These notes report only estimates from a machine-learned model of what the named methods would give, not calculations or measurements. Some random noise has been added.

Evaluating the binding energy for Mo substituting for Ge with substitutional Be as its nearest neighbour in Ge (Fd-3m) (remark: all defects neutral) with ML-predicted HSE06 gives 0.1 eV.
ML-predicted HSE06 puts the defect binding energy (pair and separate parts all uncharged, positive means bound) for the Al-on-Ge substitution with an extra S atom between lattice sites as its nearest neighbour in SiGe at 1.1 eV.
Method: ML-predicted HSE06; property: binding energy (neutral pair relative to its separate neutral parts, positive if bound); structure: a defect pair in Ge (Fd-3m) with Y at a site normally held by Ge next to interstitial Ni; value: 2.5 eV.
In ML-predicted HSE06, the binding energy associated with the Be_Ge substitutional defect directly beside In at a site normally held by Ge in SiGe, ordered as zinc blende (the real alloy is random) (remark: all defects neutral) is 0.3 eV.
Density functional theory with ML-predicted HSE06 puts the neutral binding energy (referenced to the two isolated neutral defects, positive if pairing is favoured) for substitutional Ca on the Ge site as a nearest neighbour of one La atom in place of a host Ge atom in SiGe at 1.40 eV.
In the ML-predicted HSE06 description of La on the Si sublattice directly beside a single Se atom replacing Ge in SiGe, ordered as zinc blende (the real alloy is random), the binding energy (separated minus paired, all defects neutral) is about 2.5 eV.
With ML-predicted HSE06, the binding energy (neutral pair relative to its separate neutral parts, positive if bound) for germanium with Cl at a site normally held by Ge sitting right next to the Zr interstitial is 2.00 eV.
Within the ML-predicted HSE06 approximation, the interstitial-to-cluster binding energy for one Na atom in an interstitial position added to a vacancy with three Sb on neighbouring lattice sites in silicon (remark: all defects neutral) takes the value 1.4 eV.
